Compound & Symmetry & Functional & Remark & Result \\
\hline
Ca4Fe & Cmmm & ML-r2SCAN & - & estimated band gap 0.0 eV \\
non-crystalline In$_{27}$Pb$_{21}$Se$_{29}$Te$_{23}$ & - & ML-r²SCAN+rVV10 & a learned potential made the glass & material density 6.4 g/cm^3 \\